LaTiSbS6 [Pmc2_1, #26] | ML-r2SCAN meta-GGA | vibrational free energy at 298 K: -11 meV atom⁻¹
CuTl2Se3 [P-3m1, #164] | ML-r2SCAN meta-GGA | vibrational free energy at 298 K: -71 meV atom⁻¹
NaLi3Be4As4 [R3c, #161] | ML-r2SCAN meta-GGA | vibrational free energy at 298 K: 23 meV atom⁻¹
K2ThS3 [C2/m, #12] | ML-r²SCAN+rVV10 | vibrational free energy at 298 K: -26 meV atom⁻¹
Ce3FeAlS7 [P6_3, #173] | ML-r2SCAN meta-GGA | vibrational free energy at 298 K: -13 meV atom⁻¹
SrAg(SeO4)2 [P-1] | ML-r2SCAN meta-GGA | vibrational free energy at 298 K: 31 meV atom⁻¹
Be3Zn3InAgS8 [Pna2_1, #33] | ML-r²SCAN+rVV10 | vibrational free energy at 298 K: 11 meV atom⁻¹
LaPtSn [P6_3mc, #186] | ML-r2SCAN meta-GGA | vibrational free energy at 298 K: -66 meV atom⁻¹
La3LiGeSe7 [P6_3, #173] | ML-r²SCAN+rVV10 | vibrational free energy at 298 K: -35 meV atom⁻¹
Mn2SiS6 [C2/m] | ML-r²SCAN+rVV10 | vibrational free energy at 298 K: 19 meV atom⁻¹
Ba4SeO3 [Cm, #8] | ML-r²SCAN+rVV10 | vibrational free energy at 298 K: -35 meV atom⁻¹
Na2C2O4 [P21/c] | ML-r2SCAN meta-GGA | vibrational free energy at 298 K: 70 meV atom⁻¹
Co3Ga4 [Amm2, #38] | ML-r2SCAN meta-GGA | vibrational free energy at 298 K: -14 meV atom⁻¹
Dy2Co(SO4)2(TeO3)2 [P-1] | ML-r²SCAN+U | vibrational free energy at 298 K: 49 meV atom⁻¹
V2Te3 [C2/m, #12] | ML-r²SCAN+rVV10 | vibrational free energy at 298 K: -39 meV atom⁻¹
Zn4MnSe5 [Cm] | ML-r²SCAN+rVV10 | vibrational free energy at 298 K: -31 meV atom⁻¹
Bi3ScO6 [Cmc2_1, #36] | ML-r2SCAN meta-GGA | vibrational free energy at 298 K: 6 meV atom⁻¹
AgCuCdSnS4 [I-4, #82] | ML-r2SCAN meta-GGA | vibrational free energy at 298 K: -28 meV atom⁻¹
KNdTe4 [P4/nbm, #125] | ML-r²SCAN+rVV10 | vibrational free energy at 298 K: -65 meV atom⁻¹
CsHo(SiO3)2 [C2/c, #15] | ML-r2SCAN meta-GGA | vibrational free energy at 298 K: 51 meV atom⁻¹
NiSrS2 [Pnma] | ML-r²SCAN+rVV10 | vibrational free energy at 298 K: -14 meV atom⁻¹
MgMnCo4Se8 [R3m] | ML-r²SCAN+rVV10 | vibrational free energy at 298 K: -11 meV atom⁻¹
β-strontium monouranate | ML-r2SCAN meta-GGA | vibrational free energy at 298 K: 16 meV atom⁻¹
Sr2AlInSe5 [Cmc2_1, #36] | ML-r²SCAN+rVV10 | vibrational free energy at 298 K: -40 meV atom⁻¹